tetragonal Mg$_{6}$NiCrO$_{8}$ [P4/mmm, #123] by ML-r2SCAN+U -> density of states at the Fermi energy 0.056 per eV per atom
hexagonal perovskite Ba$_{5}$Nb$_{4}$O$_{15}$(0001) covered by rhombohedral KSmS$_{2}$(0001) by ML-r2SCAN+rVV10 -> interfacial dipole shift -1.1 eV
hexagonal Li$_{3}$Ga$_{3}$Sn [P6$_{3}$/m, #176] by ML-DFT (r2SCAN) -> imaginary part of the dielectric constant due to interband transitions at 1.5 eV 42
orthorhombic ZnCd$_{2}$SeS$_{2}$ [Cmc2$_{1}$, #36] by ML-r2SCAN+rVV10 and r2SCAN -> electron Fröhlich parameter α$_{e}$ 0.5
Al4Rh2P [R-3m] by ML-DFT (r2SCAN) -> imaginary part of the dielectric constant due to interband transitions at 1.25 eV 20
monoclinic TiWO$_{5}$ [Cc, #9] by ML-DFT (r2SCAN) -> hole density-of-states effective mass 5 m0
monoclinic HfNbSe$_{4}$ [P2/m, #10] by ML-r2SCAN+rVV10 -> position of the lowest plasmon resonance 19 eV
hexagonal Sc$_{5}$Sb$_{3}$B [P6$_{3}$/mcm, #193] by ML-DFT (r2SCAN) -> solar absorptance at zero transmittance 52 %
monoclinic BiScIn$_{2}$Se$_{6}$ [P2$_{1}$/m, #11] by ML-r2SCAN shifted to the HSE06 gap with spin–orbit coupling -> refractive index in the long-wavelength limit 3.1
monoclinic Mg$_{3}$Cu$_{3}$(PO$_{4}$)$_{4}$ [P2$_{1}$/c, #14] by ML-DFT (r2SCAN) -> predicted V(dE_g/dV) -0.1 eV
rhombohedral Sc$_{4}$Ga$_{3}$Pt [R$\bar{3}$m, #166] by ML-DFT (r2SCAN) -> stiffness matrix element C$_{11}$ 168 GPa
C8H6ClBr3O [P-1] by ML-r2SCAN+rVV10 -> predicted hydrostatic deformation potential of the lowest direct gap (dE/d ln V) 0.7 eV
InSiTe [R-3m] by ML-r2SCAN+rVV10 -> electron effective mass in the ab plane 0.14 m0
orthorhombic Y$_{3}$NbTi [Cmcm, #63] by ML-DFT (r2SCAN) -> density of states at the Fermi energy 0.9 per eV per atom
rhombohedral Na$_{4}$La$_{3}$CeO$_{8}$ [R$\bar{3}$m, #166] by ML-r2SCAN+U shifted to the HSE06 gap -> ordinary refractive index at 589 nm 1.9
Ag2ZnO4 [I41/a] by ML-DFT (r2SCAN) -> ΔE to next CB 0.3 eV